MnAlZrO5 (Cc, #9); ML-HSE06; estimated energy band gap: 2.97 eV
Sr6Ca2Si3SnO16 (P21, #4); ML-HSE06; estimated energy band gap: 5.68 eV
Zn15AuHf8O32 (P1, #1); ML-HSE06; estimated energy band gap: 2.06 eV
olivine-type Mg2SiSe4; ML-GW (G0W0 from r²SCAN); estimated energy band gap: 3.85 eV
LiMg6Zn3Be3ScS14 (Pm, #6); ML-HSE06; estimated energy band gap: 3.40 eV
K3SrMnN3 (R-3); ML-HSE06; estimated energy band gap: 1.37 eV
Hf2Co2GeTe (P-4m2, #115); ML-HSE06; estimated energy band gap: 1.52 eV
cadmium sulphate (CdSO4) (Pna21, #33); ML-DD-r²SCANH with spin-orbit coupling; estimated energy band gap: 7.23 eV
NaBe6Cu3B2S8O4 (Pmc21, #26); ML-HSE06; estimated energy band gap: 1.94 eV
BaTb2O4 (P21/m, #11); ML-HSE06 (remark: 4f levels left out); estimated energy band gap: 4.77 eV
Ag4Au2In3Sc3O12 (C2/m); ML-HSE06; estimated energy band gap: 2.16 eV
SnSe5 (C2/m, #12); ML-HSE06; estimated energy band gap: 0.79 eV